Task: estimate the ML-DFT (r2SCAN) result for the (110) surface of Dy2CuAsS5 (Ima2) (from the bulk band edges) (remark: 4f levels left out).
Answer: ionization potential (IP) 5.56 eV

Q: What does ML-hybrid DFT (HSE06) give for the (102) surface of tetragonal BeZnMg$_{2}$S$_{4}$ (I$\bar{4}$2m) (from the bulk band edges)?
A: The ionization potential (IP) is 6.97 eV.